Learned estimates of DFT results for real and hypothetical materials (not first-principles results):

Au$_{2}$NAl (space group P4/mmm) was studied in ML-r2SCAN meta-GGA, where its predicted E$_{g}$ (with SOC) equals 0.00 eV.
neodymium iron cobalt oxide (Nd$_{6}$Fe$_{2}$Co$_{2}$O$_{15}$) (space group Cmc2$_{1}$) was studied in ML-r2SCAN+U, where its Young's modulus of elasticity equals 184 GPa.
Vanadium substituting for Cd in SnCdAsP (space group I2$_{1}$2$_{1}$2$_{1}$) was studied in ML-HSE06 hybrid DFT (remark: further charges may be stable), where its trap depth E$_{c}$ − E$_{t}$ (+1/0) equals 0.25 eV.
Sr2PdIn6 (space group P-3m1) was studied in ML-r2SCAN meta-GGA, where its visible transmittance T$_{vis}$ at a film thickness of 10 nm equals 30.5 %.
niobium indium boride (Nb$_{2}$InB$_{3}$) (space group Cmcm) was studied in ML-r2SCAN meta-GGA, where its solar energy absorption of an opaque layer equals 45.5 %.
Ca3ScGaO6 (space group R3m) was studied in ML-r2SCAN meta-GGA, where its frequency ω of the strongest infrared-active mode equals 314 cm-1.
Y$_{6}$C$_{2}$S$_{2}$Cl (space group Pm) was studied in ML-r2SCAN meta-GGA, where its interband ε$_{2}$ at 0.75 eV equals 16.5.
NiAl(110) on B-terminated Ta$_{2}$B(001) was studied in ML-r2SCAN+rVV10 (remark: this method failed a lab check), where its metal–substrate work of adhesion W$_{a}$ (not exceeding 2σ_metal) equals 3.85 J/m^2.
CaIrInGe (space group Cmc21) was studied in ML-r2SCAN meta-GGA, where its 400–700 nm absorption cross section per volume of a sphere in water in the small-particle limit equals 19.2 μm²/μm³.
Within ML-r2SCAN+rVV10, I-42d MgGeP2(001) on Immm Rb2PtS2(001) is found to have a dipole potential step across the interface of 2.83 eV.
Y3ZrCo8 (space group R3m) was studied in ML-r2SCAN meta-GGA, where its energy of the lowest plasmon mode equals 12.9 eV.
yttrium nickel magnesium oxide (Y$_{4}$Ni$_{3}$MgO$_{12}$) (space group P-1) was studied in ML-r2SCAN+U shifted to the HSE06 gap, where its absorption threshold for vertical transitions at α = 1 μm⁻¹ equals 1.78 eV.